{"compound": "a-Ge₂₀Te₁₁Se₆₉", "method": "ML-r²SCAN+D3", "remark": "a learned potential made the glass", "ΔE_f [eV/atom]": -0.08}
{"compound": "amorphous 44.2TiO₂–33.1SiO₂–14.7Ta₂O₅–8Y₂O₃ (mol%)", "method": "ML-r²SCAN", "remark": "a learned potential made the glass", "ΔE_f [eV/atom]": -3.03}
{"compound": "a-Ge₅₅Sb₁₇S₂₈", "method": "ML-r²SCAN+D3", "remark": "a learned potential made the glass", "ΔE_f [eV/atom]": -0.05}
{"compound": "amorphous Y36Al33Ta16Si15 oxide", "method": "ML-r²SCAN", "remark": "a learned potential made the glass", "ΔE_f [eV/atom]": -3.32}